Estimated by a model fitted to DFT

Within ML-r²SCAN+rVV10, Ti$_3$AlN(100)/GaAs(110) (remark: this method failed a lab check: work of separation) is found to have a W$_{sep}$ of 1.72 J m-2.